Estimates, from a fitted model

# ML-estimated band gap [electron-volts]
K4Hf2.76Zr0.24Se14, 1.9
Ba3Sn0.3Bi2.7Se8, 0.9
RbSmCdS3, 3.1
NiSe0.8S0.2 (space group P4/nmm), 0.05
Cs2SnI0.17Cl5.83, 4.2
EuIn2O4 (space group Pnma), 2.3
CsHg4In5Te12, 1.1
V2MnS4 (space group C2/m), 0.8
InCoCuSe3, 1.2
CsHf0.16W1.84O6, 3.3
SrSiGa2S6 (space group P1), 3.7
RbNaPbBr4, 3.2
MnTlSb7S12, 1.3
Eu2Sc2O5 (space group P2_1/c), 2.2
MgAg2GeSe4, 1.9
Rb3Li4B6.5Cr0.5O14, 3.9